Estimates, from a fitted model

# ML-estimated band gap [eV]; ML-estimated low-frequency dielectric constant
Sr2MgMo0.92W0.08O6 = 2.69 21.0
S4SnZn2 = 2.59 10.0
magnesium indium telluride (MgIn2Te4) = 1.56 11.0
As2FeGaO6 = 2.50 9.4
K5Sb8 = 0.63 13.8
BiOBr0.49I0.51 = 1.84 38.5
fluorine (F) = 6.13 2.82
GeS0.97Ir0.03 = 1.49 20.4
Sb2S2.38Se0.62 (Pnma, no. 62) = 1.49 87
Eu2MgO6Ru (P21/c, no. 14) = 1.22 18.9
Sr0.5Ca1.5NiO3 = 2.74 12.8
LaH2C4O3 = 4.29 7.0
Ge0.52SeSn0.48 = 0.95 24.8
BaAl0.05Ga1.95Se4 = 3.05 9.4
C3Cl2K2O9Pb3 = 4.15 17.8
CdCs2Te2 = 2.97 8.1
Pb0.8Ba0.2SiO3 = 4.10 14.6
KNb3(SO3)4 = 3.08 16.9
Bi2InSe6Tl = 0.83 68
Sr2AuF7 = 3.49 5.7
Mo0.9W0.1S0.62Se1.38 = 1.67 13.5
IPTe = 1.57 21.5
Na0.7Li0.3BeP = 2.08 12.9
Ho3N4PS = 2.68 18.3